Estimates from a network trained on simulations:

Formula & Method & Remark & Hole barrier from the first layer into the second [eV] \\
\hline
Ga$_{0.0625}$In$_{0.9375}$As/CdSe heterojunction, strained to InAs (001) & ML-HSE06+SOC & this method failed a lab check & 0.77 \\
Ga$_{0.4375}$In$_{0.5625}$As/AlP$_{0.125}$As$_{0.875}$ heterojunction, strained to GaAs (110) & ML-HSE06+SOC & this method failed a lab check & 0.87 \\
In$_{0.125}$Al$_{0.625}$Ga$_{0.25}$As/In$_{0.8125}$Al$_{0.125}$Ga$_{0.0625}$As$_{0.0625}$P$_{0.9375}$ heterojunction, strained to GaAs$_{0.3125}$P$_{0.6875}$ (001) & ML-HSE06+SOC & this method failed a lab check & 0.12 \\
In$_{0.375}$Al$_{0.1875}$Ga$_{0.4375}$As/CdTe$_{0.3125}$S$_{0.6875}$ heterojunction, strained to InP (001) & ML-HSE06+SOC & this method failed a lab check & 0.41 \\
In$_{0.8125}$Al$_{0.1875}$As$_{0.625}$P$_{0.375}$/AlSb$_{0.875}$As$_{0.125}$ heterojunction, strained to InAs (110) & ML-HSE06+SOC & this method failed a lab check & -0.32 \\
In$_{0.5625}$Al$_{0.0625}$Ga$_{0.375}$As/In$_{0.875}$Al$_{0.125}$As$_{0.625}$Sb$_{0.375}$ heterojunction, strained to GaSb (001) & ML-HSE06+SOC & this method failed a lab check & -0.20 \\
InAs/In$_{0.25}$Al$_{0.75}$As$_{0.75}$Sb$_{0.25}$ heterojunction, strained to InP (001) & ML-HSE06+SOC & this method failed a lab check & 0.21 \\
GaP$_{0.3125}$As$_{0.6875}$/GaAs heterojunction, strained to AlAs$_{0.8125}$P$_{0.1875}$ (001) & ML-HSE06+SOC & this method failed a lab check & -0.12 \\
Ga$_{0.0625}$In$_{0.9375}$P/Ga$_{0.125}$In$_{0.875}$P heterojunction, strained to GaAs (001) & ML-HSE06+SOC & this method failed a lab check & 0.02 \\
Ga$_{0.125}$In$_{0.875}$As/Al$_{0.6875}$In$_{0.3125}$As heterojunction, strained to InP (001) & ML-HSE06+SOC & this method failed a lab check & 0.39 \\
Cd$_{0.625}$Zn$_{0.375}$Se/In$_{0.5625}$Al$_{0.1875}$Ga$_{0.25}$As heterojunction, strained to GaP (001) & ML-HSE06+SOC & this method failed a lab check & -0.80 \\
Ga$_{0.8125}$Al$_{0.1875}$As/In$_{0.5}$Al$_{0.3125}$Ga$_{0.1875}$P heterojunction, strained to AlAs (001) & ML-HSE06+SOC & this method failed a lab check & 0.55 \\
InSb/Ga$_{0.3125}$In$_{0.6875}$P heterojunction, strained to AlAs$_{0.875}$Sb$_{0.125}$ (001) & ML-HSE06+SOC & this method failed a lab check & 1.73 \\
GaAs/In$_{0.625}$Ga$_{0.375}$As$_{0.75}$Sb$_{0.25}$ heterojunction, strained to GaAs (001) & ML-HSE06+SOC & this method failed a lab check & -0.61 \\
In0.5Ga0.5P/Al0.875Ga0.125As on GaAs(001) & ML-HSE06+SOC & this method failed a lab check & 0.01 \\
AlAs/AlP$_{0.0625}$As$_{0.9375}$ heterojunction, strained to GaAs (110) & ML-HSE06+SOC & this method failed a lab check & 0.03 \\
MgSe/AlP on AlAs0.5Sb0.5(001) & ML-HSE06+SOC & this method failed a lab check & -1.28 \\
GaP$_{0.0625}$As$_{0.9375}$/GaP$_{0.875}$As$_{0.125}$ heterojunction, strained to GaAs$_{0.125}$P$_{0.875}$ (001) & ML-HSE06+SOC & this method failed a lab check & 0.57 \\
Ga$_{0.8125}$Al$_{0.1875}$As/In$_{0.9375}$Al$_{0.0625}$As$_{0.6875}$P$_{0.3125}$ heterojunction, strained to InAs (001) & ML-HSE06+SOC & this method failed a lab check & 0.33 \\
Al$_{0.125}$In$_{0.875}$P/Al$_{0.5}$Ga$_{0.5}$As$_{0.75}$P$_{0.25}$ heterojunction, strained to GaAs (001) & ML-HSE06+SOC & this method failed a lab check & -0.06 \\
GaAs/Al$_{0.5}$Ga$_{0.5}$As$_{0.8125}$Sb$_{0.1875}$ heterojunction, strained to AlP$_{0.75}$Sb$_{0.25}$ (001) & ML-HSE06+SOC & this method failed a lab check & -0.06 \\
Ga$_{0.375}$In$_{0.625}$P/AlSb$_{0.4375}$As$_{0.5625}$ heterojunction, strained to Al$_{0.9375}$Ga$_{0.0625}$As (110) & ML-HSE06+SOC & this method failed a lab check & -0.58 \\
GaSb$_{0.75}$As$_{0.25}$/Al$_{0.125}$Ga$_{0.875}$As$_{0.1875}$Sb$_{0.8125}$ heterojunction, strained to In$_{0.125}$Al$_{0.875}$As (001) & ML-HSE06+SOC & this method failed a lab check & 0.00 \\
Zn0.0625Cd0.0625Mg0.875S/Si0.96875Sn0.03125 on GaAs(001) & ML-HSE06+SOC & this method failed a lab check & -2.12 \\
Ge$_{0.375}$Si$_{0.625}$/Ge$_{0.28125}$Si$_{0.71875}$ heterojunction, strained to Si$_{0.71875}$Ge$_{0.28125}$ (001) & ML-HSE06+SOC & this method failed a lab check & 0.09 \\
ZnTe/Ga$_{0.875}$In$_{0.125}$Sb heterojunction, strained to CdTe (001) & ML-HSE06+SOC & this method failed a lab check & -0.65 \\
AlAs/AlP$_{0.9375}$As$_{0.0625}$ heterojunction, strained to In$_{0.3125}$Al$_{0.6875}$P (001) & ML-HSE06+SOC & this method failed a lab check & 0.44 \\
InP$_{0.3125}$As$_{0.6875}$/Al$_{0.4375}$Ga$_{0.5625}$As$_{0.5}$Sb$_{0.5}$ heterojunction, strained to InP (001) & ML-HSE06+SOC & this method failed a lab check & -0.21 \\
Ga$_{0.25}$In$_{0.75}$As/In$_{0.1875}$Al$_{0.25}$Ga$_{0.5625}$As$_{0.25}$Sb$_{0.75}$ heterojunction, strained to Al$_{0.5625}$Ga$_{0.4375}$P (001) & ML-HSE06+SOC & this method failed a lab check & -0.64 \\
Ga$_{0.6875}$In$_{0.3125}$As/Al$_{0.375}$In$_{0.625}$P heterojunction, strained to GaAs (001) & ML-HSE06+SOC & this method failed a lab check & 0.74 \\
In0.5Al0.4375Ga0.0625P/In0.1875Al0.25Ga0.5625Sb on GaAs(001) & ML-HSE06+SOC & this method failed a lab check & -1.78 \\
Zn0.75Mg0.25Se/Ge on Si0.5Ge0.5(001) & ML-HSE06+SOC & this method failed a lab check & -1.69 \\